Estimated by a model fitted to DFT

[estimated r2SCAN+rVV10] Ir(111) on top of rock salt-type VC(001) (remark: this method has passed no lab check, and failed one on pairs that react): work of separation W_sep = 3.09 J m-2
[estimated r2SCAN+rVV10] SrMg₂Sb₂(0001)/hexagonal CdS(101̄0) interface: work of separation W_sep = 0.79 J m-2